Surrogate-model predictions

TiO2(112) [I41/amd] on a rhombohedral Bi2Te2S(0001) substrate by ML-estimated r²SCAN+rVV10 -> ideal work of separation (W_sep) 0.24 J/m^2